Surrogate-model predictions

## P212121 BaGeO3(001) on Pnma SnSe(100)
ML-predicted r²SCAN+rVV10 results
ideal work of separation (W_sep): 0.5 J/m^2

## P-62m Pd2Si(10-10)/Fm-3m Al(100) interface
ML-predicted r²SCAN+rVV10 results
ideal work of separation (W_sep): 2.91 J/m^2

## Pm-3n Nb3Pt(110)/Pm-3m YPt3(110) interface
ML-predicted r²SCAN+rVV10 results
ideal work of separation (W_sep): 5.36 J/m^2

## P6_3/m Si3N4(10-10)/P2_1/c LaTaO4(001) interface
ML-predicted r²SCAN+rVV10 results
ideal work of separation (W_sep): 2.75 J/m^2

## P31c Si3N4(10-10)/F-43m GaN(110) interface
ML-predicted r²SCAN+rVV10 results
ideal work of separation (W_sep): 2.52 J/m^2

## Pmmn TaNi3(100) on I4/mcm Ni2B(101)
ML-predicted r²SCAN+rVV10 results
ideal work of separation (W_sep): 4.51 J/m^2

## I4/mmm WSi2(101) on R-3m UO2F2(0001)
ML-predicted r²SCAN+rVV10 results
remark: this method failed a lab check: work of separation
ideal work of separation (W_sep): 0.74 J/m^2

## Pnma NiSi(111)/Pmmn Ag3Sn(001) interface
ML-predicted r²SCAN+rVV10 results
ideal work of separation (W_sep): 2.15 J/m^2

## I4_1/amd In2S3(001)/Pm-3m CsPbF3(100) interface
ML-predicted r²SCAN+rVV10 results
ideal work of separation (W_sep): 0.56 J/m^2

## Im-3m Na(111)/I4/mcm KN3(100) interface
ML-predicted r²SCAN+rVV10 results
remark: this method failed a lab check: work of separation
ideal work of separation (W_sep): 0.35 J/m^2

## Pnnm CuSe2(010) on Pnma TcP3(100)
ML-predicted r²SCAN+rVV10 results
remark: this method failed a lab check: work of separation
ideal work of separation (W_sep): 1.42 J/m^2

## R-3m Sr2NI(0001)/P-3m1 CaMg2Sb2(0001) interface
ML-predicted r²SCAN+rVV10 results
ideal work of separation (W_sep): 0.24 J/m^2